Neither calculated nor measured, every value below is a machine-learned model's estimate of what the named method would find. Some random noise has been added.

For VC (001) covered first with 7.8 atoms of sulfur per square nanometre and then with Bi (0001) (remark: not checked against measurements), we find the ML-predicted r²SCAN relaxed separation energy per unit area to be 0.2 J m-2.
Property: work of separation after relaxation; system: Ag (111) on Si2N2O (010) with 11.6 sulfur atoms per square nanometre trapped beneath the film (remark: not checked against measurements); ML-predicted r²SCAN value: 0.5 J m-2.
Result for Ru (0001) in contact with MgGa2O4 (001) across an interface containing 9.4 chromium atoms per square nanometre (remark: not checked against measurements), ML-predicted r²SCAN level, film-substrate work of separation (including relaxation, with the impurity remaining on the surface where it is more stable): 1.84 J m-2.
The film-substrate work of separation (including relaxation, with the impurity remaining on the surface where it is more stable) obtained with ML-predicted r2SCAN+rVV10 for the interface between CuPd (110) and YVO4 (100) containing 3/4 ML of boron (remark: this method failed a lab check: a work of adhesion's change between two substrates) is 0.8 J m-2.
Note that the ML-predicted r2SCAN+rVV10 work of separation (relaxed separated slabs minus the joined interface, per unit area, with the impurity on its preferred side) for Sr (001) in contact with Ti-terminated Ti5Si3 (0001) across an interface containing an amount of hydrogen equivalent to 0.88 ML (remark: this method has passed no lab check, and failed one on pairs that react) is 1.51 J m-2.
The entry for a layer of Sn (100) on a substrate of baddeleyite-type HfO2 (001) with 2.8 atoms/nm² of hydrogen sandwiched between them (remark: not checked against measurements) records the ML-predicted r²SCAN impurity-modified work of separation as about 0.26 J m-2.
The value we adopt for the ML-predicted r²SCAN relaxed work of separation (cost per unit area of detaching the film, with the impurity on the more favourable face) of the Au (001)/LiYF4 (112) interface after the addition of an amount of boron equivalent to 0.53 ML (remark: not checked against measurements) is about 0.3 J m-2.
If ML-predicted r²SCAN is used for the NiAl (110)/NiSi (111) boundary decorated with 9.7 nitrogen atoms per square nanometre (remark: not checked against measurements), the resulting relaxed separation work (lower of the values for leaving the impurity on the film or on the substrate) is 1.94 J m-2.
Using ML-predicted r²SCAN, we find that the relaxed separation work (lower of the values for leaving the impurity on the film or on the substrate) for an overlayer of Ca (111) on ScB2 (10-11) with aluminum at an areal density of 11.9 nm^-2 at the buried interface (remark: not checked against measurements) is 1.43 J m-2.
The predicted separation energy per unit area (after relaxation, impurity kept on the side that minimizes the energy) for Au (111) on Ti-terminated TiB2 (0001) with 9.0 atoms of manganese per square nanometre trapped beneath the film (remark: this method has passed no lab check, and failed one on pairs that react), using ML-predicted r2SCAN+rVV10, is 3.85 J m-2.
Next is Co (0001) deposited over 1.3e15 atoms/cm² of fluorine on ThO2 (111) (remark: this method failed a lab check: a work of adhesion's change between two substrates), where ML-predicted r2SCAN+rVV10 puts the impurity-modified work of separation at 0.78 J m-2.
For reference, the ML-predicted r2SCAN+rVV10 relaxed adhesion energy (work per area to split the interface, minimized over which surface keeps the impurity) for Nb2O5 (110) covered first with chlorine at an areal density of 9.5 nm^-2 and then with Ir (111) (remark: this method failed a lab check: a work of adhesion's change between two substrates) is 0.6 J m-2.
Turning to RuSi (110) coated with In (101), with 4.6 atoms/nm² of manganese at the boundary (remark: not checked against measurements), the ML-predicted r²SCAN relaxed work of separation (cost per unit area of detaching the film, with the impurity on the more favourable face) amounts to 2.4 J m-2.
Next is an interface holding 1.4e15 fluorine atoms per square centimetre between Ag (001) and W2C (111) (remark: this method has passed no lab check, and failed one on pairs that react), where ML-predicted r2SCAN+rVV10 puts the relaxed film-substrate work of separation at 1.4 J m-2.
The work of separation that ML-predicted r2SCAN+rVV10 assigns to Cd (0001) on LiTaO3 (11-20) with 12.3 atoms/nm² of carbon trapped beneath the film (remark: this method failed a lab check: a work of adhesion's change between two substrates) is 0.6 J m-2.
Our ML-predicted r²SCAN estimate of the film-substrate work of separation (including relaxation, with the impurity remaining on the surface where it is more stable) for Rh (111)/TiN (001) with 1.0e15 atoms/cm² of chlorine between film and substrate (remark: not checked against measurements) is 0.61 J m-2.
